Formula  Symmetry  Functional  Remark  Result
BaLaSnGeS3  Pm  ML-r²SCAN+rVV10  -  estimated E_g 0.00 eV
YGe(111) contact to SnO2(101)  -  ML-r²SCAN+rVV10 with HSE06 band edges  this method failed a lab check  Schottky barrier Φ_n -0.31 eV
amorphous HfO2–Mn interface  -  ML-r²SCAN  a learned potential made the glass  work of separation W_sep without relaxation 2.91 J/m2
LiAs2O5  Pmn21, No. 31  ML-HSE06  -  estimated E_g 4.14 eV